* crystalline NbZrN<sub>2</sub> gate electrode on amorphous hafnium oxide, with 7 O/nm² at the interface: ML-r2SCAN (remark: a learned potential made the glass; this method failed a lab check) WF_eff 4.67 eV